* TiBaGeSi2O9 (space group Ama2): ML-HSE predicted band gap 5.27 eV
* CdLiN2H5F4 (space group Pna2_1): ML-r²SCAN hole mass 4.7 m_e